Output of a DFT surrogate for possibly hypothetical materials (not first-principles results)

According to ML-r²SCAN+rVV10, Li<sub>4</sub>HfTe<sub>4</sub> in P3<sub>2</sub>21 (remark: without LO-TO splitting) has a top optical phonon of 368 cm⁻¹.
At the ML-DFT (r2SCAN) level, Ag<sub>4</sub>CdSi<sub>2</sub>S<sub>7</sub> in Cc (remark: without LO-TO splitting) shows a top optical phonon of 563 cm⁻¹.
At the ML-r²SCANh level, bismuth niobate in I2<sub>1</sub>3 (remark: without LO-TO splitting) shows a top optical phonon of 899 cm⁻¹.
According to ML-r²SCAN+rVV10, Nd<sub>8</sub>ThZn<sub>2</sub>SbSe<sub>7</sub> in Cmmm (remark: without LO-TO splitting) has a top optical phonon of 206 cm⁻¹.
At the ML-r²SCAN+U level, CaB2S4 in P21/c (remark: without LO-TO splitting) shows a top optical phonon of 776 cm⁻¹.
According to ML-DFT (r2SCAN), Cs<sub>2</sub>GaBiPb<sub>2</sub> in Pnma (remark: without LO-TO splitting) has a top optical phonon of 186 cm⁻¹.
At the ML-r²SCAN+rVV10 level, Ti<sub>3</sub>O<sub>4</sub>N<sub>2</sub>H<sub>2</sub> in I-42m (remark: without LO-TO splitting) shows a top optical phonon of 3511 cm⁻¹.
According to ML-DFT (r2SCAN), LuCuTe<sub>2</sub> in P3m1 (remark: without LO-TO splitting) has a top optical phonon of 167 cm⁻¹.
According to ML-DFT (r2SCAN), Be<sub>2</sub>Zn<sub>2</sub>SiSeS<sub>3</sub> in P2<sub>1</sub>/c (remark: without LO-TO splitting) has a top optical phonon of 614 cm⁻¹.
According to ML-DFT (r2SCAN), Fe3CoB12Pt4 in Cmcm (remark: without LO-TO splitting) has a top optical phonon of 931 cm⁻¹.
According to ML-r²SCAN+U, NaLi3Sb4O12 in R-3 (remark: without LO-TO splitting) has a top optical phonon of 743 cm⁻¹.
According to ML-DFT (r2SCAN), TlH12C14Br2O2F5 in P1 (remark: without LO-TO splitting) has a top optical phonon of 3077 cm⁻¹.
According to ML-DFT (r2SCAN), La2WO6 in Ccce (remark: without LO-TO splitting) has a top optical phonon of 877 cm⁻¹.
At the ML-DFT (r2SCAN) level, Mn4RhSe8 in C2/m (remark: without LO-TO splitting) shows a top optical phonon of 257 cm⁻¹.
At the ML-r²SCAN+rVV10 level, Sc<sub>5</sub>Ga<sub>3</sub>Cl<sub>12</sub> in R-3c (remark: without LO-TO splitting) shows a top optical phonon of 340 cm⁻¹.
According to ML-r²SCAN+U, MoP<sub>4</sub>O<sub>12</sub> in P-1 (remark: without LO-TO splitting) has a top optical phonon of 1349 cm⁻¹.
According to ML-DFT (r2SCAN), CdInSbTe in Pmm2 (remark: without LO-TO splitting) has a top optical phonon of 177 cm⁻¹.
According to ML-DFT (r2SCAN), MgFe<sub>12</sub>Cu<sub>3</sub>Si<sub>4</sub>B<sub>6</sub> in Pmmm (remark: without LO-TO splitting) has a top optical phonon of 727 cm⁻¹.
At the ML-DFT (r2SCAN) level, Ra6Zr5TiO18 in P1 (remark: without LO-TO splitting) shows a top optical phonon of 774 cm⁻¹.
At the ML-DFT (r2SCAN) level, Si<sub>2</sub>OSe<sub>3</sub> in P-4n2 (remark: without LO-TO splitting) shows a top optical phonon of 909 cm⁻¹.
According to ML-DFT (r2SCAN), LiBiSe2 in R-3m (remark: without LO-TO splitting) has a top optical phonon of 227 cm⁻¹.
According to ML-r²SCAN+rVV10, Ca<sub>5</sub>TeS<sub>4</sub> in P321 (remark: without LO-TO splitting) has a top optical phonon of 305 cm⁻¹.
At the ML-r²SCAN+U level, FeAlO(PO<sub>4</sub>) in P2<sub>1</sub>/c (remark: without LO-TO splitting) shows a top optical phonon of 1174 cm⁻¹.
According to ML-r²SCAN+U, Nb<sub>3</sub>Zn<sub>2</sub>Cd<sub>4</sub>Fe<sub>3</sub>O<sub>18</sub> in P-1 (remark: without LO-TO splitting) has a top optical phonon of 807 cm⁻¹.